monolayer BiOBr on VSe2 by ML-r2SCAN+rVV10 with HSE06 band edges (remark: this method failed a lab check) => n-type Schottky barrier height 0.3 eV
1L-TiS3/Cu(111) by ML-r2SCAN+rVV10 with HSE06 band edges (remark: this method failed a lab check) => n-type Schottky barrier height 0.2 eV
monolayer MoSi2N4 on IrO2(110) by ML-r2SCAN+rVV10 with HSE06 band edges (remark: this method failed a lab check) => n-type Schottky barrier height 1.6 eV
1L-PtS2/Cd(10-10) by ML-r2SCAN+rVV10 with HSE06 band edges (remark: this method failed a lab check) => n-type Schottky barrier height 0.7 eV
1L-PtTe2/graphite by ML-r2SCAN+rVV10 with HSE06 band edges (remark: this method failed a lab check) => n-type Schottky barrier height 0.6 eV
1L-SnO/Pt3Sn(111) by ML-r2SCAN+rVV10 with HSE06 band edges (remark: this method failed a lab check) => n-type Schottky barrier height 1.5 eV
1L-SnSe2/Ti2CCl2 by ML-r2SCAN+rVV10 with HSE06 band edges (remark: this method failed a lab check) => n-type Schottky barrier height 0.2 eV
1L-GaSe/Ru(10-10) by ML-r2SCAN+rVV10 with HSE06 band edges (remark: this method failed a lab check) => n-type Schottky barrier height 1.0 eV
monolayer arsenene on Co(10-10) by ML-r2SCAN+rVV10 with HSE06 band edges (remark: this method failed a lab check) => n-type Schottky barrier height 0.8 eV
monolayer SnO on As(01-12) by ML-r2SCAN+rVV10 with HSE06 band edges (remark: this method failed a lab check) => n-type Schottky barrier height 2.1 eV
1L-Sb2Te3/CoSi2(111) by ML-r2SCAN+rVV10 with HSE06 band edges (remark: this method failed a lab check) => n-type Schottky barrier height 0.0 eV
1L-phosphorene/CoSi2(111) by ML-r2SCAN+rVV10 with HSE06 band edges (remark: this method failed a lab check) => n-type Schottky barrier height 0.6 eV
1L-ZrNCl/NiSi2(111) by ML-r2SCAN+rVV10 with HSE06 band edges (remark: this method failed a lab check) => n-type Schottky barrier height 0.2 eV
1L-α-In2Se3 (tetrahedral In down)/TiN(110) by ML-r2SCAN+rVV10 with HSE06 band edges (remark: this method failed a lab check) => n-type Schottky barrier height 0.3 eV
1L-h-BN/In(101) by ML-r2SCAN+rVV10 with HSE06 band edges (remark: this method failed a lab check) => n-type Schottky barrier height 2.5 eV
1L-ZrS3/PtTe by ML-r2SCAN+rVV10 with HSE06 band edges (remark: this method failed a lab check) => n-type Schottky barrier height 0.3 eV